Estimates, from a fitted model

For each compound: ML-estimated formation enthalpy [eV atom⁻¹]; ML-estimated volume per atom [Å³]
ThO = -3.09, 16.29